Machine-learning estimates, not calculations

Fm-3m TaN(100)/Ccce AuSn4(010) interface; estimated r²SCAN+rVV10; separation work: 1.1 J m⁻²